Predictions of a model fitted to DFT for known or invented materials:

YGa3Ni6Ag9Pt2 (Fd-3m)
functional: ML-r²SCAN
bulk resistivity at room temperature: 17.4 uOhm cm

ZrOs (Pm-3m)
functional: ML-PBEsol + spin-orbit coupling
bulk resistivity at room temperature: 4.49 uOhm cm

CuDy2Ga (Cm)
functional: ML-r²SCAN
bulk resistivity at room temperature: 92 uOhm cm

Y3ZrTi4Pt18 (P4/mmm)
functional: ML-r²SCAN
bulk resistivity at room temperature: 17.1 uOhm cm